Estimates, from a fitted model

For each compound: ML-estimated Debye characteristic temperature [kelvin]; ML-estimated formation enthalpy [eV atom⁻¹]; ML-estimated volume per atom V₀ [Å³]
YB 434, -0.55, 17.42
Cs0.08Na0.92Si 287, -0.09, 25.8
PrPt3B0.95Si0.05 260, -0.9, 16.03
CsBa10H5ClO 132, -0.8, 36.5
YGe2Pd2Sb 255, -0.76, 19.31
Li0.88Nb3O0.4N3.6 483, -1.3, 10.58
Ce2VSb 186, -0.68, 27.2
Mg2CuPtO6 469, -1.6, 10.28